ML-HSE06 + spin-orbit coupling predicts that the interface of Cd0.6875Mg0.3125S0.75Se0.25 with GaP, (001) orientation, at the in-plane lattice constant of GaAs (remark: this method failed a lab check) has an electron barrier from the first layer into the second of 0.36 eV.

ML-r2SCAN+rVV10 predicts that 1L WSi2N4 contacted by Rh(111) has a unrelaxed work of separation of 0.54 J/m².

ML-DFT (r2SCAN) predicts that tetragonal La2MgNi3Zn4 (P-4m2, #115) has a formation energy of -0.28 eV per atom.

ML-DFT (r2SCAN) predicts that a dilute Ga impurity in cubic elemental silver (Fm-3m, #225) has a heat of solution from its element of -0.03 eV.

ML-DFT (r2SCAN) predicts that the Pd3Sn/Ga2AsSb(110) interface has an interface energy of 0.26 J/m².

ML-DFT (r2SCAN) gives Hf3Be on amorphous Al2O3 with 7 O/nm² between them (remark: a learned potential made the glass; this method failed a lab check) an effective work function of 3.47 eV.

ML-r2SCAN+rVV10 gives the (0001) surface of Lu6WO12 (R-3) an ionization potential of 6.24 eV.

ML-r2SCAN+rVV10 predicts that 1L PtSe2 contacted by Sn(101) has a unrelaxed work of separation of 0.48 J/m².

ML-r2SCAN+rVV10 predicts that the (10-17) rhombohedral Zr5P2Se4 surface (R-3m, #166) has a surface energy of 1.00 J/m².

ML-r2SCAN+U gives tetragonal RaSrCu2O4 (P4/mmm, #123) a shear modulus of 60 GPa.

ML-DFT (r2SCAN) predicts that monoclinic Sr2Mo2O5 (C2/c, #15) has a mean electron effective mass of 1.43 electron masses.

ML-r2SCAN+rVV10 with HSE06 band edges predicts that P63/mmc Re(0001) on Cmc21 Si2N2O(010), fit 3 (remark: this method failed a lab check) has an electron barrier of 3.96 eV.